Learned estimates of DFT results for materials that may not exist.

ML-r2SCAN+rVV10 with HSE06 band edges run on potassium copper niobium selenide (KCu₂NbSe₄) (Ama2, no. 40), W_{Nb} (remark: further charges may be stable) finished: transition level above valence band (+1/0) = 1.40 eV
ML-r2SCAN+rVV10 with HSE06 band edges run on P4/mmm MnPt(110) on C2/c SrGa4O7(100) (remark: this method failed a lab check) finished: electron barrier = 1.42 eV
an ML model of the study of adsorption in HSE06 (starting from r2SCAN's structures) run on Er-Ti-Sn compound Er₂Ti₃Sn₄ (P2₁/c, no. 14), (1 0 0) surface plane finished: adsorption energy of CO by HSE06 = -2.11 eV
ML-r2SCAN run on tin in copper at 700 K finished: free energy of segregation to grain boundaries = -0.61 eV
ML-r2SCAN+rVV10 run on Rh₃TeBr₇ (P3m1, no. 156) finished: shear modulus = 15.0 GPa
ML-r2SCAN run on Hf₄MnFeCuAu (P6̄, no. 174) finished: predicted band gap = 0.00 eV
ML-r2SCAN and r2SCAN+rVV10 run on cesium nickel phosphide (Cs₂NiP₂) (Cmcm, no. 63) finished: static permittivity = 10.9
ML-r2SCAN+U run on bismuth yttrium vanadium oxide (Bi₃YV₄O₁₂) (I4/m, no. 87) finished: shear modulus = 73 GPa